Neural-network predictions (not first-principles results):

When amorphous Fe–Pt–B (52 at.% Fe, 9 at.% Pt and 39 at.% B) is calculated with ML-r2SCAN meta-GGA (remark: a learned potential made the glass), the density is 8.55 g/cm³.
We ran ML-r²SCAN+rVV10 on amorphous N oxynitride with 74% N (remark: a learned potential made the glass) and found that its density is 3.24 g/cm³.
We ran ML-r²SCAN+rVV10 on amorphous InBaWOx (In:Ba:W = 51:28:21) (remark: a learned potential made the glass) and found that its density is 6.40 g/cm³.
We ran ML-r²SCAN+rVV10 on amorphous Si-Y-Al-P-O-N (cation ratio Si:Y:Al:P = 45:30:18:7, N/(N+O) = 0.2) (remark: a learned potential made the glass) and found that its density is 3.57 g/cm³.
We ran ML-r²SCAN+rVV10 on amorphous SiYBOx (Si:Y:B = 69:24:7) (remark: a learned potential made the glass) and found that its density is 3.00 g/cm³.
When amorphous Zr–B (83 at.% Zr and 17 at.% B) is calculated with ML-r2SCAN meta-GGA (remark: a learned potential made the glass), the density is 6.34 g/cm³.
When amorphous TaTiScOx (Ta:Ti:Sc = 50:42:8) is calculated with ML-r²SCAN+rVV10 (remark: a learned potential made the glass), the density is 6.11 g/cm³.
We ran ML-r²SCAN+rVV10 on amorphous Zr45Se38Te17 (remark: a learned potential made the glass) and found that its density is 5.88 g/cm³.
We ran ML-r2SCAN meta-GGA on amorphous Zn–Zr (51 at.% Zn and 49 at.% Zr) (remark: a learned potential made the glass) and found that its density is 6.89 g/cm³.
We ran ML-r2SCAN meta-GGA on amorphous Zr–Au–Cu–Te (59 at.% Zr, 20 at.% Au, 5 at.% Cu and 16 at.% Te) (remark: a learned potential made the glass) and found that its density is 8.74 g/cm³.
When amorphous Ti55Al45 oxide is calculated with ML-r²SCAN+rVV10 (remark: a learned potential made the glass), the density is 3.64 g/cm³.
We ran ML-r²SCAN+rVV10 on amorphous Y-Ca-O-N (cation ratio Y:Ca = 80:20, N/(N+O) = 0.41) (remark: a learned potential made the glass) and found that its density is 4.61 g/cm³.
When amorphous TaSnWOx (Ta:Sn:W = 44:36:20) is calculated with ML-r²SCAN+rVV10 (remark: a learned potential made the glass), the density is 6.83 g/cm³.
When amorphous ZnSnInGaOx (Zn:Sn:In:Ga = 44:36:12:8) is calculated with ML-r²SCAN+rVV10 (remark: a learned potential made the glass), the density is 6.23 g/cm³.
We ran ML-r²SCAN+rVV10 on amorphous Si-Ba-P-O-N (cation ratio Si:Ba:P = 78:14:8, N/(N+O) = 0.59) (remark: a learned potential made the glass) and found that its density is 3.30 g/cm³.
When amorphous Ge–Si–Sb–Te (16 at.% Ge, 6 at.% Si, 32 at.% Sb and 46 at.% Te) is calculated with ML-r²SCAN+rVV10 (remark: a learned potential made the glass), the density is 5.55 g/cm³.